Neural-network predictions for known or invented materials (not calculations).

ML-r2SCAN+rVV10 run on Sc₄GeS₃ [Pmmm], neutral S-site vacancy, S-rich finished: energy of formation = 4.54 eV
an ML model of the study of adsorption in HSE06+D4 (starting from r2SCAN's structures) run on TlIn₃Ge₂Te₈ (130) surface [I4] finished: HSE06+D4 adsorption energy of nitrogen = 1.67 eV